# Properties predicted by machine learning for materials that may not exist (not first-principles results)

ML-DFT (r2SCAN) gives orthorhombic Pd₆TiSc₅ (#71) a plasma frequency of 4.65 eV. ML-DFT (r2SCAN) predicts that monoclinic Ba₂SbNi₂ (#15) has a plasma frequency of 1.97 eV. ML-DFT (r2SCAN) gives orthorhombic Tl₇Pd₂₉ (#25) a plasma frequency of 3.10 eV. ML-DFT (r2SCAN) predicts that Mn4Pd15Sn (P4/mmm) has a plasma frequency of 4.10 eV. ML-DFT (r2SCAN) gives orthorhombic AlZr₄Y₃ (#71) a plasma frequency of 2.63 eV. ML-DFT (r2SCAN) predicts that trigonal RuRhAcO₆ (#149) has a plasma frequency of 0.84 eV. ML-DFT (r2SCAN) predicts that Sn5Rh2Au24 (R3) has a plasma frequency of 3.68 eV. ML-DFT (r2SCAN) gives orthorhombic Ga₃Pt₄FeMg₂ (#44) a plasma frequency of 3.28 eV. ML-DFT (r2SCAN) predicts that tetragonal Rh₂LiSi₂ (#127) has a plasma frequency of 4.26 eV. ML-DFT (r2SCAN) predicts that tetragonal Pd₁₂Bi₉Ni₃Zn₈Y₆ (#107) has a plasma frequency of 3.10 eV. ML-DFT (r2SCAN) gives tetragonal Pt₂LaSr₂ (#87) a plasma frequency of 2.44 eV. ML-DFT (r2SCAN) predicts that rhombohedral Sn₂CuNi₄Pd (#166) has a plasma frequency of 5.65 eV. ML-DFT (r2SCAN) gives hexagonal Pt₈Ga₄MgLi (#186) a plasma frequency of 3.85 eV. ML-DFT (r2SCAN) predicts that Tl7LaMg12 (R-3) has a plasma energy in r2SCAN of 3.31 eV. ML-DFT (r2SCAN) predicts that orthorhombic Cu₁₂Sb₃PS₁₆ (#38) has a plasma frequency of 0.70 eV. ML-DFT (r2SCAN) predicts that Mg3Ti2Rh3 (P63/mcm) has a plasma frequency of 2.83 eV.